Surrogate-model predictions

ML-r2SCAN+rVV10 run on I-42d AgGaSe2(101) on P63/mmc AgAlO2(10-10) finished: work of separation = 0.8 J/m²
ML-r2SCAN+rVV10 run on rhombohedral NaBiO₃(0001)/rhombohedral IrF₃(0001) finished: work of separation = 0.9 J/m²
ML-r2SCAN+rVV10 run on cubic Nb₃Pt(110)/C15 YNi₂(110) finished: work of separation = 4.7 J/m²
ML-r2SCAN+rVV10 run on hexagonal MoC(101̄1)/cubic KCl(110) (remark: this method failed a lab check: work of separation) finished: work of separation = 0.6 J/m²
ML-r2SCAN+rVV10 run on C15 ScNi₂(110)/cubic RbCl(100) (remark: this method failed a lab check: work of separation) finished: work of separation = 0.6 J/m²
ML-r2SCAN+rVV10 run on L12 ThRh₃(100)/β-Mo₂N(100) finished: work of separation = 5.1 J/m²
ML-r2SCAN+rVV10 run on bcc Ta(110)/fcc Cu(100) finished: work of separation = 4 J/m²
ML-r2SCAN+rVV10 run on Pm-3m NdCd(110) on P63/mmc Mo2GaC(10-10) finished: work of separation = 2.1 J/m²